Approximate values: calculated results with some random noise added.

Within approximate HSE06, the E(impurity at interface) − E(impurity in bulk Si) for Br_i at the Ge/Si(110) heterointerface (1.59×10¹⁴ per cm²) (remark: another sort of site lies lower) comes to -0.3 eV.
Entry for the Si0.5Ge0.5/Si(110) heterojunction with Bi on an interfacial Ge or Si site (0.6×10¹⁴ per cm²) (remark: the alloy is an ordered stand-in): approximate r²SCAN bulk-to-interface segregation energy ΔE_seg (Si0.5Ge0.5 bulk reference) = 0.04 eV.
Applied to S incorporated on As or P sites at the In0.5Ga0.5As/InP(001) heterojunction interface (1.43×10¹⁴ per cm²), approximate r²SCAN gives the bulk-to-interface segregation energy ΔE_seg (InP bulk reference) as -0.1 eV.
The value we adopt for the approximate r²SCAN E(impurity at interface) − E(impurity in bulk Si) of interstitial F at the Si0.5Ge0.5/Si(001) interface (0.84×10¹⁴ per cm²) (remark: the alloy is an ordered stand-in) is about 0.05 eV.
Q: What is the approximate r²SCAN bulk-to-interface segregation energy ΔE_seg (In0.5Al0.5As bulk reference) for F as an interstitial at the interface of In0.5Al0.5As on InP(001) (1.43×10¹⁴ per cm²)? A: about -0.12 eV.
Within approximate HSE06, the E(impurity at interface) − E(impurity in bulk Si) for Sb in place of Si at the interface of GaP on Si(001) (1.69×10¹⁴ per cm²) comes to about 0.03 eV.
Here the bulk-to-interface segregation energy ΔE_seg (In0.25Ga0.75N bulk reference) for Mg incorporated on Ga or In sites at the In0.25Ga0.75N/GaN(0001) heterojunction interface (2.85×10¹⁴ per cm²) is given by approximate HSE06 as about -0.04 eV.
